Q: What does ML-r2SCAN+rVV10 give for Cmcm ZrSi2(010) on P21/c SrBiO3(10-1) (remark: this method failed a lab check)?
A: The work of separation is 3.77 J m⁻².

Task: estimate the ML-r2SCAN+rVV10 result for ε-Ni3N(11-21) on top of rhombohedral PdCoO2(0001) (remark: this method failed a lab check).
Answer: work of separation 4.54 J m⁻²

Q: What does ML-r2SCAN+rVV10 give for hexagonal TiSe(10-10) on top of rhombohedral Ni3S2(21-31) (remark: this method failed a lab check)?
A: The work of separation is 1.22 J m⁻².

Q: What does ML-r2SCAN+rVV10 give for cubic GaAs(110) on top of cubic Ir(111) (remark: this method failed a lab check)?
A: The work of separation is 2.66 J m⁻².

Task: estimate the ML-r2SCAN+rVV10 result for body-centered cubic Mo(110) on top of monoclinic PbTi3O7(001) (remark: this method failed a lab check).
Answer: work of separation 2.05 J m⁻²

Task: estimate the ML-r2SCAN+rVV10 result for C2/m Ca3V2O8(201) on Fm-3m Tl2PtCl6(111) (remark: this method failed a lab check).
Answer: work of separation 0.51 J m⁻²

Task: estimate the ML-r2SCAN+rVV10 result for cubic PdCu3(110) on top of monoclinic MoO2(010) (remark: this method failed a lab check).
Answer: work of separation 1.55 J m⁻²

Task: estimate the ML-r2SCAN+rVV10 result for R-3 CaSnF6(01-12) on R-3 MnTiO3(0001) (remark: this method failed a lab check).
Answer: work of separation 0.63 J m⁻²

Task: estimate the ML-r2SCAN+rVV10 result for I4/mmm Ca4Bi2O(001) on Fm-3m Cu(111) (remark: this method failed a lab check).
Answer: work of separation 1.45 J m⁻²

Task: estimate the ML-r2SCAN+rVV10 result for tetragonal TiAl(110) on top of 4H SiC(10-10) (remark: this method failed a lab check).
Answer: work of separation 3.29 J m⁻²

Task: estimate the ML-r2SCAN+rVV10 result for hexagonal Dy(10-10) on top of bixbyite Lu2O3(110) (remark: this method failed a lab check).
Answer: work of separation 1.94 J m⁻²

Q: What does ML-r2SCAN+rVV10 give for cubic GaAs(110) on top of orthorhombic MgSiN2(010) (remark: this method failed a lab check)?
A: The work of separation is 0.98 J m⁻².

Task: estimate the ML-r2SCAN+rVV10 result for rhombohedral Sb(01-15) on top of monoclinic TaSe3(10-1) (remark: this method failed a lab check).
Answer: work of separation 0.32 J m⁻²

Task: estimate the ML-r2SCAN+rVV10 result for tetragonal Zr3GeO8(001) on top of tetragonal SnO2(100) (remark: this method failed a lab check).
Answer: work of separation 1.76 J m⁻²

Task: estimate the ML-r2SCAN+rVV10 result for cubic PtSn2(111) on top of cubic InP(111)A, coincidence cell 3 (remark: this method failed a lab check).
Answer: work of separation 1.10 J m⁻²

Q: What does ML-r2SCAN+rVV10 give for hexagonal Cr2AlC(0001) on top of kesterite-type Cu2ZnSnS4(100) (remark: this method failed a lab check)?
A: The work of separation is 3.08 J m⁻².